Estimates from a network trained on simulations for possibly hypothetical materials (not simulated directly).

We ran ML-RPBE on the (11-1) surface of Ga9Ni4As3 (C2) and found that its adsorption energy of CO by RPBE is -0.96 eV.
We ran ML-RPBE on a V$_{12}$FeTe$_{4}$Ru$_{7}$(0001) slab (P-3m1) and found that its adsorption energy of H by RPBE is -0.20 eV.
When the (100) surface of KGa(SeO4)2 (C2/m) is calculated with ML-RPBE, the adsorption energy of O by RPBE is 3.52 eV.
When a Mg$_{4}$Cd$_{3}$O$_{10}$Tl(140) slab (Amm2) is calculated with ML-DFT (r2SCAN), the adsorption energy of O by r2SCAN is 2.14 eV.
We ran an ML model of the study of adsorption in HSE06+D4 (starting from r2SCAN's structures) on a VS$_{5}$P(001) slab (Pnma) and found that its adsorption energy of NH3 by HSE06+D4 is -0.64 eV.
When a Zr$_{3}$CaN$_{4}$(110) slab (Pm-3m) is calculated with ML-RPBE, the adsorption energy of H by RPBE is -0.29 eV.
We ran ML-RPBE on a (10-10) slab of Zr2LuAs3 (P63/mmc) and found that its adsorption energy of H by RPBE is -0.58 eV.
We ran an ML model of the study of adsorption in HSE06 (starting from r2SCAN+rVV10's structures) on a TcMgO$_{3}$(01-15) slab (R-3) and found that its adsorption energy of H by HSE06 is -0.87 eV.
When an ordered Ti$_{3}$Al$_{0.5}$In$_{0.5}$V$_{2}$(20-21) slab (P-6) is calculated with ML-RPBE, the adsorption energy of OH by RPBE is -2.16 eV.
We ran ML-DFT (r2SCAN) on a GaNi$_{2}$La$_{2}$(100) slab (Pbam) and found that its adsorption energy of H by r2SCAN is -0.72 eV.
When the (100) surface of Mg3Rh2Cu2SnAs4 (Pm) is calculated with an ML model of the study of adsorption in HSE06+D4 (starting from r2SCAN's structures), the adsorption energy of OH by HSE06+D4 is -0.83 eV.
When a (10-11)-oriented surface of AuSe (gold monoselenide) (R-3m) is calculated with ML-BEEF-vdW, on RPBE's structures, the adsorption energy of H by BEEF-vdW is 0.21 eV.
We ran an ML model of the study of adsorption in HSE06 (starting from r2SCAN+rVV10's structures) on a C$_{15}$H$_{15}$NO$_{5}$(1-10) slab (P-1) and found that its adsorption energy of CO by HSE06 is -0.06 eV.
We ran ML-RPBE on a SnLa$_{2}$O$_{4}$(10-2) slab (P2$_{1}$/c) and found that its adsorption energy of H by RPBE is 0.50 eV.
When an InFe$_{2}$Sr$_{2}$(001) slab (P4/mbm) is calculated with an ML model of the study of adsorption in HSE06 (starting from r2SCAN's structures), the adsorption energy of S by HSE06 is -2.82 eV.
We ran ML-DFT (r2SCAN) on a Ga$_{2}$MgLi$_{3}$(10-10) slab (P6$_{3}$/mmc) and found that its adsorption energy of O by r2SCAN is -1.66 eV.